Machine-learning estimates, not calculations

At the ML-predicted r²SCAN+rVV10 level, Cmcm CsCuO(100) on Pm-3m Ca3BiN(100) shows an interfacial work of separation of 0.94 J/m². At the ML-predicted r²SCAN+rVV10 level, CsCl-type ErMg(100) on a delafossite PtCoO<sub>2</sub>(01-12) substrate shows an interfacial work of separation of 4.07 J/m². According to ML-predicted r²SCAN+rVV10, hexagonal VB<sub>2</sub>(10-11) on a tetragonal SnO<sub>2</sub>(100) substrate (remark: this method failed a lab check: work of separation) has an interfacial work of separation of 2.02 J/m². At the ML-predicted r²SCAN+rVV10 level, tetragonal ZnF<sub>2</sub>(110) on a rutile-type CoF<sub>2</sub>(100) substrate shows an interfacial work of separation of 0.76 J/m².